Estimated by a model fitted to DFT

At the estimated r2SCAN level, W_int with charge +1 in In2O3 in Ia-3 (bixbyite) shows a diffusion barrier of 1.51 eV. According to surrogate HSE06, Ga in interstitial configuration in the +1 charge state in AlAs in F-43m (zinc-blende) has a long-range migration barrier of 1.23 eV.